# Neural-network predictions for known or invented materials (not first-principles results)

We ran ML-HSE06+D3 on TaSN (space group P21/c) and found that its estimated bandgap energy is 1.87 eV.
When CrLu<sub>2</sub>Y<sub>3</sub>IO<sub>13</sub> (space group P1) is calculated with ML-HSE06 hybrid DFT, the estimated bandgap energy is 2.35 eV.
When Co<sub>2</sub>La<sub>2</sub>SrBaO<sub>8</sub> (space group Imma) is calculated with ML-HSE06 hybrid DFT, the estimated bandgap energy is 1.51 eV.
We ran ML-HSE06 hybrid DFT on RuTl<sub>2</sub>Cl<sub>6</sub> (space group P31c) and found that its estimated bandgap energy is 1.49 eV.